ML-r2SCAN meta-GGA gives the (10-13) face of MnInAg5 [P-6m2, No. 187] a surface energy of 0.96 J/m^2. ML-r2SCAN meta-GGA predicts that the (021) surface of Sr3Sn6O12N2 [Cm] has a surface energy of 1.00 J/m^2. ML-r2SCAN meta-GGA gives the (01-18) face of ordered TaRu2Zn0.5Mg0.5 [R-3m, No. 166] a surface energy of 2.48 J/m^2. ML-r2SCAN meta-GGA gives the (010) surface of Na3AlHI5 [P-1] a surface energy of 0.09 J/m^2. ML-r²SCAN+U gives the (2-1-13) face of RaSr3YTiFeO9 [R3, No. 146] a surface energy of 1.07 J/m^2. ML-r2SCAN meta-GGA predicts that the (001) surface of GdCoSi2 [Cmmm] has a surface energy of 1.69 J/m^2. ML-r2SCAN meta-GGA gives the (114) surface of TaNiPt2 [I4/mmm] a surface energy of 2.54 J/m^2. ML-r2SCAN meta-GGA gives the (021) face of Fe2MnIr3 [P-1, No. 2] a surface energy of 2.44 J/m^2. ML-r2SCAN meta-GGA predicts that the (100) face of ScGa3O6 [Cm, No. 8] has a surface energy of 0.73 J/m^2. ML-r²SCAN+rVV10 gives the (001) face of RbCuPuTe3 [Cmcm, No. 63] a surface energy of 0.40 J/m^2. ML-r2SCAN meta-GGA gives the (100) face of Np8Zn [I4/mmm, No. 139] a surface energy of 1.59 J/m^2. ML-r2SCAN meta-GGA predicts that the (10-1) face of Rh3IrPt4 [C2/m, No. 12] has a surface energy of 2.25 J/m^2.